Surrogate-model predictions

| Compound | Functional | Remark | Result |
|---|---|---|---|
| RuO2(101) on a CoGe2(110) substrate | surrogate r2SCAN+rVV10 | - | interface separation energy 2.37 J m⁻² |
| Sc(0001)–HfGeO4(001) (scheelite structure) interface | surrogate r2SCAN+rVV10 | this method failed a lab check: a work of adhesion's change between two substrates | work of interfacial separation per unit area 4 J m⁻² |
| Li(111) on a Na(111) substrate | surrogate r2SCAN+rVV10 | - | interface separation energy 0.63 J m⁻² |
| ScAl3(111) on a LuPd(110) substrate | surrogate r2SCAN+rVV10 | - | interface separation energy 2.41 J m⁻² |
| Ru2Si(010) on an YB4(100) substrate | surrogate r2SCAN+rVV10 | - | interface separation energy 2.99 J m⁻² |
| PtCoO2(01-12) on an AlP(110) substrate | surrogate r2SCAN+rVV10 | this method failed a lab check: work of separation | interface separation energy 1.47 J m⁻² |
| TiRu(100) on a RuAl2(001) substrate | surrogate r2SCAN+rVV10 | this method failed a lab check: work of separation | interface separation energy 3.9 J m⁻² |
| Bi2S3(100) on a Rb2PtCl6(110) substrate | surrogate r2SCAN+rVV10 | - | interface separation energy 0.18 J m⁻² |
| Re(0001) on a LaGa2(0001) substrate | surrogate r2SCAN+rVV10 | - | interface separation energy 3.69 J m⁻² |
| Zr(0001) on a K2Te(110) substrate | surrogate r2SCAN+rVV10 | this method failed a lab check: work of separation | interface separation energy 0.92 J m⁻² |
| LaCuO3(10-14) on a GdScO3(100) substrate | surrogate r2SCAN+rVV10 | this method failed a lab check: work of separation | interface separation energy 3.13 J m⁻² |
| InTe(100) on an InGaAs2(100) [zincblende (110)] substrate | surrogate r2SCAN+rVV10 | this method failed a lab check: work of separation | interface separation energy 0.59 J m⁻² |
| Ti2O3(0001) on a Ta2Si(112) substrate | surrogate r2SCAN+rVV10 | - | interface separation energy 3.31 J m⁻² |
| LaS(100) on a CaP(10-10) substrate | surrogate r2SCAN+rVV10 | this method failed a lab check: work of separation | interface separation energy 1.08 J m⁻² |
| P-31m Ta2N(11-2-1) on Pm-3m TiIr3(111) | surrogate r2SCAN+rVV10 | - | interface separation energy 4.95 J m⁻² |
| Ti3Al(20-21) on a ScGe(111) substrate | surrogate r2SCAN+rVV10 | - | interface separation energy 3.17 J m⁻² |
| Fm-3m NdSe(100) on R32 Ni3Se2(10-11) | surrogate r2SCAN+rVV10 | - | interface separation energy 1.65 J m⁻² |
| HoTl(100) on a Bi2Te2S(0001) substrate | surrogate r2SCAN+rVV10 | this method failed a lab check: work of separation | interface separation energy 2.05 J m⁻² |
| Immm Nb3B4(001) on I4/mmm Bi2O2Se(101) | surrogate r2SCAN+rVV10 | this method failed a lab check: work of separation | interface separation energy 2.9 J m⁻² |
| monoclinic MoO2(10-1) on a trigonal GeO2(10-10) substrate | surrogate r2SCAN+rVV10 | this method failed a lab check: work of separation | interface separation energy 3.1 J m⁻² |
| Sn(110) on a Ti5Al2C3(0001) substrate | surrogate r2SCAN+rVV10 | - | interface separation energy 3.28 J m⁻² |
| CoGe(100) on a TlF(100) substrate | surrogate r2SCAN+rVV10 | this method failed a lab check: work of separation | interface separation energy 0.58 J m⁻² |
| Ti(0001) on a NiGe(101) substrate | surrogate r2SCAN+rVV10 | - | interface separation energy 4.22 J m⁻² |
| I4/mmm ZrH2(112) on Fm-3m Au(110) | surrogate r2SCAN+rVV10 | - | interface separation energy 2.59 J m⁻² |
| RbF(100) on a Nd2O3(0001) substrate | surrogate r2SCAN+rVV10 | - | interface separation energy 0.36 J m⁻² |
| V8N(110) on a ZrGe2(010) substrate | surrogate r2SCAN+rVV10 | - | interface separation energy 4.2 J m⁻² |
| FeAl3Si2(001) on a VP(10-10) substrate | surrogate r2SCAN+rVV10 | - | interface separation energy 2.72 J m⁻² |
| ZrGe2(010) on a PdAs2(100) substrate | surrogate r2SCAN+rVV10 | - | interface separation energy 2.36 J m⁻² |
| Mg2Ge(110) on a GaAs(110) substrate | surrogate r2SCAN+rVV10 | - | interface separation energy 0.99 J m⁻² |
| Fm-3m Ac(111) on Pmmn Cu3Al(001) | surrogate r2SCAN+rVV10 | - | interface separation energy 2.51 J m⁻² |
| TaON(100) on a MnS(100) substrate | surrogate r2SCAN+rVV10 | - | interface separation energy 1.22 J m⁻² |
| I4/mcm Co2B(101) on P4/mmm TiAl(101) | surrogate r2SCAN+rVV10 | - | interface separation energy 4.78 J m⁻² |